The following values are all machine-learning estimates of the named functional's results, rather than calculations or measurements. Some random noise has been added.

Modelling zinc blende-type SiC(110) coated with Cd(0001), with 1.3e15 H atoms per square centimetre at the boundary (remark: this method failed its lab check) with ML-predicted r2SCAN+rVV10, one finds that the relaxed film-substrate work of separation is 0.3 J/m2.
The segregation energy (best interface site versus semiconductor bulk, negative values favour pile-up) obtained with ML-predicted r2SCAN for N on the Si sublattice at the interface between Zr5Ge3 and Si(001) (remark: an idealized interface) is -3.6 eV.
For a system consisting of an extra Ni atom between lattice sites paired with Cu occupying one Be site at nearest-neighbour distance in wurtzite BeO, the ML-predicted HSE06 defect binding energy (pair and separate parts all uncharged, positive means bound) is 7.0 eV.
What does ML-predicted HSE06 give for the association energy (energy released on pairing, with all species neutral) of the 1NN complex of the H interstitial with N at a site normally held by Si in SiGe, ordered as zinc blende (the real alloy is random)? about 1.88 eV.
ML-predicted HSE06 defect-pair binding energy for a substitutional C atom next to one Nb atom in place of a host Ge atom in Ge (remark: all defects neutral): 1.0 eV.
Property: bulk-to-interface transfer energy (dopant energy at the best interface site minus that in the semiconductor); system: the PdSn (relaxed from COD 9008938)/Si(111) heterointerface hosting interstitial Ni (remark: an idealized interface); ML-predicted r2SCAN value: -1.5 eV.
Q: What is the ML-predicted HSE06 pair stabilization energy (energy saved by combining two neutral defects into a neutral complex) for the first-neighbour pair formed by one Ni atom adsorbed on the sheet and the N-on-Se substitution in monolayer WSe2? A: 2.5 eV.
The ML-predicted r2SCAN result for the work of separation (relaxed separated slabs minus the joined interface, per unit area, with the impurity on its preferred side) of SnO2(100) (rutile structure) covered first with 7.7e14 N atoms per square centimetre and then with Nb(110) (remark: not checked against measurements) is 1.59 J/m².
The short answer is that the ML-predicted r2SCAN+rVV10 relaxed work of separation (cost per unit area of detaching the film, with the impurity on the more favourable face) for the Au(111)-on-RuO2(100) (rutile structure) interface carrying H at an areal density of 9.3 nm^-2 (remark: this method has passed no lab check, and failed one on pairs that react) is 0.4 J/m2.
ML-predicted r2SCAN segregation energy for B substituting for Si at the interface that SiGe(001) forms with Na (remark: an idealized interface): about 0.1 eV.
